These calculated values have been blurred a little, so none is exact

- wurtzite AlN, H_i diffusion, q=-1: approximate DFT-HSE06 migration energy along [0 0 1] 1.55 eV